Surrogate-model predictions

With ML-estimated r²SCAN+rVV10, we obtain for rhombohedral CaCN2(11-20) with a cubic LaSn3(110) overlayer (remark: this method failed a lab check: work of separation) a work of separation W_sep of 1.1 J/m².

With ML-estimated r²SCAN+rVV10, we obtain for rhombohedral BiFeO3(11-20) with a cubic CeO2(110) overlayer a work of separation W_sep of 1.8 J/m².